A fitted model's guesses for materials that may not exist (not simulated directly):

When the In₀.₀₆₂₅Al₀.₆₈₇₅Ga₀.₂₅N/In₀.₁₂₅Al₀.₈₁₂₅Ga₀.₀₆₂₅N heterojunction grown on GaN(0001) is calculated with ML-HSE06 + SOC (remark: this method failed a lab check), the CBO (In₀.₁₂₅Al₀.₈₁₂₅Ga₀.₀₆₂₅N − In₀.₀₆₂₅Al₀.₆₈₇₅Ga₀.₂₅N) is 0.0 eV.